At the ML-r2SCAN meta-GGA level, a film of CoAl on a-ZrO2 (remark: a learned potential made the glass; this method failed a lab check) shows an eWF of 3.90 eV.
According to ML-r2SCAN meta-GGA, a-SiO2/(Eu,Te)Ox/a-HfO2 (Eu:Te = 50:50 in the interlayer) (remark: a learned potential made the glass; this method failed a lab check; the HfO2 is largely crystalline) has a threshold voltage shift of -0.588 V.
At the ML-DFT (PBEsol) level, Hf5Mg3C5O3 (P42/mmc) shows a G of 158 GPa.
According to ML-r²SCAN+rVV10, Ca and La on each other's sites in RbCaLaBr6 (P-31c) (charge: 0) has a ΔE for site exchange of a nearby atom pair of 0.30 eV.
At the ML-r2SCAN meta-GGA level, Eu2Cs2Ge2O7 (P2/m) shows a total (electronic + ionic) dielectric constant of 11.3.
At the ML-r2SCAN meta-GGA level, glassy Ge37S36Te27 (remark: a learned potential made the glass) shows a static relative permittivity of 14.1.
At the ML-r²SCAN+rVV10 level, amorphous Al35Ba35Ni30 oxide (remark: a learned potential made the glass) shows a mass density (ρ) of 4.65 g cm⁻³.
At the ML-r²SCAN+rVV10 level, Ge3H13N9ClO4 (P-1) shows an effective mass of holes of 10.3 mₑ.
According to ML-r2SCAN meta-GGA, NaAlPO4F (P21) has an average electron effective mass of 0.52 mₑ.
According to ML-r²SCAN+rVV10 with HSE06 band edges, monolayer GaSe on Ta(110) (remark: this method failed a lab check) has a φBn of 1.61 eV.
According to ML-r2SCAN meta-GGA, glassy As9S29Se62 (remark: a learned potential made the glass) has a static relative permittivity of 7.22.
According to ML-r2SCAN meta-GGA, the (101) CuBe2O3 surface (P42/mmc) has a specific surface energy of 1.43 J/m2.
At the ML-r²SCAN+rVV10 level, glassy Si0.59Bi0.41O1.795 (remark: a learned potential made the glass) shows a Young's modulus E of 56 GPa.
According to ML-r²SCAN+rVV10, glassy Zr0.46Ta0.44La0.1O2.17 (remark: a learned potential made the glass) has a formation energy of -3.40 eV atom⁻¹.
At the ML-r2SCAN meta-GGA level, the (121) Ag3Cu2Pd3 surface (Immm) shows a r²SCAN adsorption energy of F of -0.08 eV.
According to ML-r2SCAN meta-GGA, Ga2Rh3Mo (P4/mmm) has a ħω_p of 5.17 eV.